Machine-learning estimates, not calculations

h-BN, Li at a site normally held by B paired with the Si-on-B substitution at nearest-neighbour distance by surrogate HSE06 (remark: shallow levels aren't counted) -> transition level above valence band (+1/0) 1.25 eV
monoclinic HfO2, Nb_Hf-Co_i pair by ML-estimated HSE06 (remark: shallow levels aren't counted) -> ε(+1/0) − E_V 3.93 eV
rutile TiO2, single La atom replacing Ti directly beside Br occupying one O site by estimated HSE06 (remark: shallow levels aren't counted) -> ε(+4/+2) above the valence band maximum 0.41 eV
wurtzite GaN (P63mc), Ta at a site normally held by Ga with the Br_N substitutional defect as its nearest neighbour by estimated HSE06 (remark: shallow levels aren't counted) -> transition level above valence band (+4/+2) 1.61 eV